Surrogate-model predictions for known or invented materials (not first-principles results):

Calculations on a (010) slab of MgScTiN$_3$ (#44) with ML-r²SCAN yield a valence band maximum below the vacuum level of 4.06 eV.